Surrogate-model predictions

- theta-Al2O3, complex of N at a site normally held by O and interstitial Cl at nearest-neighbour separation: ML-estimated HSE06 (remark: shallow levels aren't counted) ε(+1/0) referenced to the valence band edge 1.94 eV
- polar orthorhombic HfO2, nearest-neighbour configuration of W at a site normally held by Hf and the W_Hf substitutional defect: ML-estimated HSE06 binding energy with the Fermi level at mid-gap 0.26 eV
- rutile GeO2, Sb interstitial, q = +5: ML-estimated r2SCAN migration barrier 1.96 eV
- crystalline InGaZnO4, with Ga and Zn ordered in rows, Ba_Zn-Mg_Ga complex: ML-HSE06 fixed-charge binding energy (q = -1) 0.07 eV
- β-Si3N4 (P63/m), La occupying one Si site immediately neighbouring Ga substituting for Si: surrogate HSE06 (remark: shallow levels aren't counted) -1/-2 charge-state transition energy above the VBM 2.08 eV
- wurtzite AlN (P63mc), As_N-Mg_Al pair: surrogate HSE06 complex binding energy for total charge +3 2.3 eV
- 2H-WS2, carbon replacing a sulfur atom paired with a Ni_i interstitial: ML-predicted HSE06 (remark: shallow levels aren't counted) 0/-1 charge-state transition energy above the VBM 0.98 eV
- zinc-blende GaAs (F-43m), complex of substitutional nitrogen on the arsenic sublattice and strontium on the gallium site: ML-HSE06 binding energy in the neutral charge state 0.96 eV
- silicon, V_Si defect and the Ni_i defect on neighbouring sites: surrogate HSE06 reaction energy gain for v_Si(0) + Ni_i(0) → v_Si–Ni_i(0) 1.33 eV
- zinc-blende SiGe, Sn on Ge's site next to a vacancy of Si, an ordered alloy: estimated HSE06 binding energy evaluated at the valence band's top 0.72 eV
- tetragonal SrTiO3 (I4/mcm), nearest-neighbor pair of Si on the Ti site and F on the O site: ML-estimated HSE06 binding energy (positive if they attract) (F_O(+1) + Si_Ti(0) → F_O–Si_Ti(+1)) -0.06 eV
- monoclinic ZrO2 (P21/c), nearest-neighbour pair of substitutional Ti on the Zr site and one Cu atom in an interstitial position: ML-predicted HSE06 (remark: shallow levels aren't counted) transition level above valence band (+2/+1) 2.37 eV
- α-quartz SiO2, complex of Be in place of one Si atom and a Mg atom occupying a Si site: estimated HSE06 binding energy (positive if they attract) (Fermi level at the valence band's top) 2.29 eV
- wurtzite GaN, Sc on Ga's site next to interstitial Ni: estimated HSE06 charge-neutral pair binding energy 0.27 eV
- 3C-SiC (F-43m), complex of substitutional Ge on the Si sublattice and a K atom at an interstitial site: surrogate HSE06 energy released by the reaction Ge_Si(0) + K_i(+1) → Ge_Si–K_i(+1) 0.06 eV
- diamond-cubic Ge (Fd-3m), Pt_Ge-Li_i pair: ML-HSE06 (remark: shallow levels aren't counted) ε(0/-1) above the valence band maximum 0.43 eV
- bixbyite Y2O3, magnesium in place of one yttrium atom paired with phosphorus in place of one yttrium atom: surrogate HSE06 complex binding energy with E_F at the conduction band's bottom -0.51 eV
- hexagonal La2O3 (P-3m1), nearest-neighbour pair of Hf occupying one La site and an extra Ni atom between lattice sites: ML-HSE06 (remark: shallow levels aren't counted) transition level above valence band (-2/-3) 5.16 eV
- bulk hexagonal BN, Se at a site normally held by N and Zn occupying one B site side by side: ML-predicted HSE06 binding energy with pair and constituents neutral 5.1 eV
- sinoite (Si₂N₂O), interstitial vanadium complexed with interstitial H: ML-estimated DFT-HSE06 (remark: shallow levels aren't counted) charge-state transition level (+1/0) referenced to the VBM 3.43 eV
- zinc-blende ZnSe, C_Se substitutional defect and one In atom in place of a host Zn atom on neighbouring sites: ML-estimated HSE06 binding energy with the Fermi level at mid-gap 1.22 eV
- bulk 2H-WSe2, Fe_i, q = 0: surrogate r2SCAN rate-limiting migration barrier 0.84 eV
- SnO2 (P42/mnm), migration of interstitial Mn, rutile, charge +1: ML-predicted r2SCAN migration enthalpy 0.42 eV
- diamond (C), lithium substitutional complexed with a vanadium substitutional: ML-estimated HSE binding energy (positive if they attract) (Li_C(-2) + vanadium_C(0) → Li_C–vanadium_C(-2)) 4.72 eV
- HfZrO4 (Pc), Ge_Hf substitutional defect paired with Y on the Hf sublattice at nearest-neighbour distance, an ordered alloy: surrogate HSE06 (remark: shallow levels aren't counted) transition level below conduction band (-1/-3) 1.18 eV
- rhombohedral LaAlO3, Nb on Al's site next to Zn on Al's site: ML-HSE06 binding energy when E_F lies at the valence band's top -0.14 eV
- ZnS (F-43m), mobile interstitial Ta carrying total charge +5, zinc-blende: ML-estimated r2SCAN long-range migration barrier 2.11 eV
- zinc-blende InP (F-43m), complex of carbon substituting for phosphorus and a F_P substitution: surrogate HSE06 binding energy (positive if they attract) (C_P(-1) + F_P(0) → C_P–F_P(-1)) 0.24 eV
- β-Ga2O3, Be replacing a Ga atom paired with Ta on the Ga site: ML-predicted HSE06 (remark: shallow levels aren't counted) location of ε(+1/0) above the valence band edge 3.81 eV
- anatase TiO2 (I41/amd), first-neighbour pair formed by Na at an interstitial site and the Cr_i defect: ML-predicted HSE06 binding energy (positive if they attract) (between neutral defects) 0.13 eV